# Properties predicted by machine learning for known or invented materials (not simulated directly)

[ML-r2SCAN+U] Sr₆MnIr₂Al₁₂ (C2/m): vibrational Helmholtz free energy at 600 K = -146 meV atom⁻¹
[ML-r2SCAN] LiNbO₂F₂ (P2₁/c): vibrational Helmholtz free energy at 600 K = -50 meV atom⁻¹
[ML-r2SCAN] Mg₂NI (R3̄m): vibrational Helmholtz free energy at 600 K = -99 meV atom⁻¹
[ML-r2SCAN] BaBi₂Se₄ (Fd3̄m): vibrational Helmholtz free energy at 600 K = -248 meV atom⁻¹
[ML-r2SCAN+rVV10] Ba₄SbPSe (I4mm): vibrational Helmholtz free energy at 600 K = -256 meV atom⁻¹
[ML-r2SCAN] LaRu₂As₂ (I4/mmm): vibrational Helmholtz free energy at 600 K = -171 meV atom⁻¹
[ML-r2SCAN] YScTeSe₆ (P3̄1c): vibrational Helmholtz free energy at 600 K = -194 meV atom⁻¹
[ML-r2SCAN+rVV10] Ca4BeZnSe6 (Fm-3m): vibrational Helmholtz free energy at 600 K = -167 meV atom⁻¹
[ML-r2SCAN] Zr3Fe4Pd2 (P-62m): vibrational Helmholtz free energy at 600 K = -158 meV atom⁻¹
[ML-r2SCAN+rVV10] CuCr₂O₆F₂ (R3): vibrational Helmholtz free energy at 600 K = -48 meV atom⁻¹
[ML-r2SCAN] Be₂NiO₃ (P4̄m2): vibrational Helmholtz free energy at 600 K = 34 meV atom⁻¹
[ML-r2SCAN] AuPuO₅ (P1̄): vibrational Helmholtz free energy at 600 K = -75 meV atom⁻¹
[ML-r2SCAN] Sc2SnB6Pb3O20 (R3m): vibrational Helmholtz free energy at 600 K = 1 meV atom⁻¹
[ML-r2SCAN] zircon-type NdVO₄: vibrational Helmholtz free energy at 600 K = -47 meV atom⁻¹
[ML-r2SCAN+U] CaZnMg₂F₈ (Cmmm): vibrational Helmholtz free energy at 600 K = -77 meV atom⁻¹
[ML-r2SCAN] Mg₁₅In₂Se₁₃S₇ (I4/m): vibrational Helmholtz free energy at 600 K = -145 meV atom⁻¹